amorphous Si35La30Y18Au17 oxide by ML-r2SCAN with HSE06's shift (remark: a learned potential made the glass; this method failed a lab check) => predicted optical band gap (Tauc) 4.37 eV
glassy SiO2–MgO–BaO (52 mol% SiO2, 36 mol% MgO, 12 mol% BaO) by ML-r2SCAN with HSE06's shift (remark: a learned potential made the glass; this method failed a lab check) => predicted optical band gap (Tauc) 6.10 eV
amorphous Si64Mg36 oxynitride with 30% N by ML-r2SCAN with HSE06's shift (remark: a learned potential made the glass; this method failed a lab check) => predicted optical band gap (Tauc) 5.30 eV
glassy Hf0.66Si0.3Zr0.04O1.83N0.12 by ML-r2SCAN with HSE06's shift (remark: a learned potential made the glass; this method failed a lab check) => predicted optical band gap (Tauc) 4.94 eV
glassy La0.5Al0.25Y0.25O0.46N0.69 by ML-r2SCAN with HSE06's shift (remark: a learned potential made the glass; this method failed a lab check) => predicted optical band gap (Tauc) 2.87 eV
glassy Al2O3–SrO (72.4 mol% Al2O3, 27.6 mol% SrO) by ML-r2SCAN with HSE06's shift (remark: a learned potential made the glass; this method failed a lab check) => predicted optical band gap (Tauc) 5.44 eV
glassy HfO2–La2O3–ZrO2–SiO2 (44.2 mol% HfO2, 16.3 mol% La2O3, 31.4 mol% ZrO2, 8.1 mol% SiO2) by ML-r2SCAN with HSE06's shift (remark: a learned potential made the glass; this method failed a lab check) => predicted optical band gap (Tauc) 5.38 eV
amorphous As27La38Se35 by ML-r2SCAN with HSE06's shift (remark: a learned potential made the glass; this method failed a lab check) => predicted optical band gap (Tauc) 1.98 eV
amorphous Ta53Ga32Nb15 oxide by ML-r2SCAN with HSE06's shift (remark: a learned potential made the glass; this method failed a lab check) => predicted optical band gap (Tauc) 4.57 eV
SiTiON glass (27.8 at.% Si, 6.1 at.% Ti, 62.8 at.% O and 3.3 at.% N) by ML-r2SCAN with HSE06's shift (remark: a learned potential made the glass; this method failed a lab check) => predicted optical band gap (Tauc) 4.55 eV
glassy La2O3–Ta2O5–HfO2 (48.6 mol% La2O3, 34.9 mol% Ta2O5, 16.5 mol% HfO2) by ML-r2SCAN with HSE06's shift (remark: a learned potential made the glass; this method failed a lab check) => predicted optical band gap (Tauc) 5.13 eV
amorphous Al8P92 by ML-r2SCAN with HSE06's shift (remark: a learned potential made the glass; this method failed a lab check) => predicted optical band gap (Tauc) 1.72 eV
glassy Nb2O5–La2O3–B2O3 (65 mol% Nb2O5, 29 mol% La2O3, 6 mol% B2O3) by ML-r2SCAN with HSE06's shift (remark: a learned potential made the glass; this method failed a lab check) => predicted optical band gap (Tauc) 4.42 eV
amorphous Ge32Sb15Se35Te18 by ML-r2SCAN with HSE06's shift (remark: a learned potential made the glass; this method failed a lab check) => predicted optical band gap (Tauc) 0.76 eV
amorphous As52S48 by ML-r2SCAN with HSE06's shift (remark: a learned potential made the glass; this method failed a lab check) => predicted optical band gap (Tauc) 1.73 eV
glassy HfO2–MgO–Al2O3–SiO2 (74 mol% HfO2, 15.6 mol% MgO, 4.2 mol% Al2O3, 6.2 mol% SiO2) by ML-r2SCAN with HSE06's shift (remark: a learned potential made the glass; this method failed a lab check) => predicted optical band gap (Tauc) 5.63 eV
glassy HfO2–WO3–SiO2 (61 mol% HfO2, 25 mol% WO3, 14 mol% SiO2) by ML-r2SCAN with HSE06's shift (remark: a learned potential made the glass; this method failed a lab check) => predicted optical band gap (Tauc) 4.25 eV
glassy Ga0.62Zr0.21Zn0.17O0.79N0.49 by ML-r2SCAN with HSE06's shift (remark: a learned potential made the glass; this method failed a lab check) => predicted optical band gap (Tauc) 3.10 eV
amorphous Al50B23Li22Si5 oxide by ML-r2SCAN with HSE06's shift (remark: a learned potential made the glass; this method failed a lab check) => predicted optical band gap (Tauc) 6.24 eV
glassy Ge0.77W0.19Al0.04O1.08N0.72 by ML-r2SCAN with HSE06's shift (remark: a learned potential made the glass; this method failed a lab check) => predicted optical band gap (Tauc) 3.28 eV
glassy B0.58Sr0.42O0.69N0.4 by ML-r2SCAN with HSE06's shift (remark: a learned potential made the glass; this method failed a lab check) => predicted optical band gap (Tauc) 4.47 eV
amorphous Te63As13Se24 by ML-r2SCAN with HSE06's shift (remark: a learned potential made the glass; this method failed a lab check) => predicted optical band gap (Tauc) 0.65 eV
amorphous Zr55Y45 oxynitride with 39% N by ML-r2SCAN with HSE06's shift (remark: a learned potential made the glass; this method failed a lab check) => predicted optical band gap (Tauc) 3.27 eV
glassy Ta0.73Al0.27O1.38N0.56 by ML-r2SCAN with HSE06's shift (remark: a learned potential made the glass; this method failed a lab check) => predicted optical band gap (Tauc) 3.60 eV